Machine-learning estimates, not calculations

ML-predicted r2SCAN+rVV10 gives a TiGa₃(101)/KBr(110) stack (remark: this method failed a lab check: work of separation) a work of separation of 0.5 J m⁻².

ML-predicted r2SCAN+rVV10 gives a PbCl₂(100)/ScPdSb(110) stack a work of separation of 1 J m⁻².

ML-predicted r2SCAN+rVV10 predicts that an InGaAs₂(100) [zincblende (110)]/cubic CuI(110) stack has a work of separation of 0.9 J m⁻².

ML-predicted r2SCAN+rVV10 gives a hexagonal GaN(112̄0)/Sr₃V₂O₈(011̄2) stack a work of separation of 1 J m⁻².

ML-predicted r2SCAN+rVV10 gives an In(001)/RbSmO₂(101̄4) stack (remark: this method failed a lab check: work of separation) a work of separation of 0.6 J m⁻².

ML-predicted r2SCAN+rVV10 gives a RuAl(100)/KH(100) stack (remark: this method failed a lab check: work of separation) a work of separation of 1.5 J m⁻².

ML-predicted r2SCAN+rVV10 gives a ThN(111)/ZrB₂(0001) stack a work of separation of 4.8 J m⁻².

ML-predicted r2SCAN+rVV10 gives a SiTe₂(0001)/BaSe(100) stack (remark: this method failed a lab check: work of separation) a work of separation of 0.4 J m⁻².

ML-predicted r2SCAN+rVV10 gives a ZnTe(100)/BaSnO₃(110) stack a work of separation of 0.9 J m⁻².

ML-predicted r2SCAN+rVV10 predicts that a ZrTe₂(0001)/BaTe(100) stack (remark: this method failed a lab check: work of separation) has a work of separation of 0.4 J m⁻².

ML-predicted r2SCAN+rVV10 gives a CrB(111)/TbAs(100) stack a work of separation of 2 J m⁻².

ML-predicted r2SCAN+rVV10 gives a HfH₂(101)/Rb₂PtS₂(011) stack (remark: this method failed a lab check: work of separation) a work of separation of 0.5 J m⁻².

ML-predicted r2SCAN+rVV10 gives a Nb₂B₃(010)/Ru(0001) stack a work of separation of 4.8 J m⁻².

ML-predicted r2SCAN+rVV10 predicts that a CoAl(110)/SmSF(001) stack (remark: this method failed a lab check: work of separation) has a work of separation of 1.4 J m⁻².

ML-predicted r2SCAN+rVV10 gives a B₁₃C₂(0001)/Sc₂C(0001) stack a work of separation of 4.2 J m⁻².

ML-predicted r2SCAN+rVV10 predicts that a ThNi₂(0001)/cubic GaN(111)A stack (remark: this method failed a lab check: work of separation) has a work of separation of 4.2 J m⁻².

ML-predicted r2SCAN+rVV10 predicts that a Bi₂TeO₅(100)/BaO₂(001) stack has a work of separation of 0.5 J m⁻².

ML-predicted r2SCAN+rVV10 gives a cubic ZrO₂(110)/RbCl(100) stack a work of separation of 0.4 J m⁻².

ML-predicted r2SCAN+rVV10 gives Pm-3m BaNbO3(100) on Pm-3m YZn(100) a work of separation of 2.1 J m⁻².

ML-predicted r2SCAN+rVV10 gives Ba(110) in contact with rock salt-type TiN(001) (remark: this method has passed no lab check, and failed one on pairs that react) a work of separation of 0.9 J m⁻².

ML-predicted r2SCAN+rVV10 predicts that a ZrNi₃(101̄1)/Ti₂AlC(0001) stack has a work of separation of 5.1 J m⁻².

ML-predicted r2SCAN+rVV10 gives an Al(111)/ZrRu(111) stack a work of separation of 4.5 J m⁻².

ML-predicted r2SCAN+rVV10 gives a Sb₂Te₂Se(0001)/cubic ZrO₂(110) stack a work of separation of 0.5 J m⁻².

ML-predicted r2SCAN+rVV10 predicts that a HgIn(011̄2)/Al(110) stack has a work of separation of 1.2 J m⁻².